# Output of a DFT surrogate for possibly hypothetical materials

## NaMgPO₄ (Pnma, no. 62)
ML-r²SCAN+U shifted to the HSE06 gap results
predicted offset of the absorption onset above the band gap: 1.00 eV

## Ac₂AgBiTe₅ (Pnma, no. 62)
ML-r²SCAN shifted to the HSE06 gap results
predicted offset of the absorption onset above the band gap: 0.26 eV